Formula & Symmetry & System & Theory & Remark & Midgap formation energy [eV] \\
\hline
BaSi2O2N2 & Pbcn & La_Ba defect, at the chemical potential limit most favorable to the defect & ML-r²SCAN with HSE06 band edges & further charges may be stable & -0.45 \\